Machine-learning estimates, not calculations

formula; space group; system; theory; migration barrier [eV]
CdTe; F-43m; Cu migration by the vacancy mechanism, zinc-blende, on Cd's site, paired with a vacancy of Cd, charge -3; ML-predicted HSE06 hybrid DFT; 1.19
zinc oxide (ZnO); -; diffusion of the C_O-V_O complex, q = -2; ML-predicted HSE06 hybrid DFT; 2.85